These calculated values have been blurred a little, so none is exact.

As for Pm-3m LaMg(100) on a Fm-3m barium sulfide (100) substrate (remark: this method failed a lab check: a barrier's change between two metals on one substrate), the p-type barrier height with approximate r²SCAN+rVV10 with HSE06 band edges comes out at 3.4 eV.
In approximate r²SCAN with HSE06 band edges, the p-type barrier height associated with FeCo2Al on AlN(000-1) (remark: this method failed its lab check) is about 2.34 eV.
According to approximate r²SCAN with HSE06 band edges, the p-type barrier height for Ta₃Sn deposited on 6H-SiC(000-1) (remark: this method failed its lab check) equals about 1.24 eV.
Approximate r²SCAN+rVV10 with HSE06 band edges | 1L titanium trisulfide contacted by silver(100) (remark: this method failed a lab check: a barrier's change between two contacts, against spectra) | p-type barrier height | about 0.9 eV
Using approximate r²SCAN with HSE06 band edges, we find that the p-type barrier height for C49-TiSi2 on InP(001) (remark: this method failed a lab check: a barrier's change between two contacts on one III–V crystal; this method failed a lab check: a barrier's change between two nitrides or other such compounds on Si or Ge) is 1.5 eV.
Here the p-type barrier height for I4/mcm TiSb2(101) on Ia-3 In2O3(110) (remark: this method failed a lab check: a barrier's change between two metals on one substrate) is given by approximate r²SCAN+rVV10 with HSE06 band edges as 3.10 eV.
The approximate r²SCAN with HSE06 band edges result for the p-type barrier height of PdSi on Si(001), with segregated Sb (remark: this method failed its lab check) is 0.62 eV.
According to approximate r²SCAN+rVV10 with HSE06 band edges, the p-type barrier height for P6₃/mmc hafnium(0001) on a Fm-3m calcium fluoride (111) substrate (remark: this method failed a lab check: a barrier's change between two metals on one substrate) equals 7.3 eV.
This section concerns R-3c titanium(III) oxide (0001) on a C2/m manganese phosphorus trisulfide (001) substrate (remark: this method failed a lab check: a barrier's change between two metals on one substrate), whose p-type barrier height in approximate r²SCAN+rVV10 with HSE06 band edges is 1.91 eV.
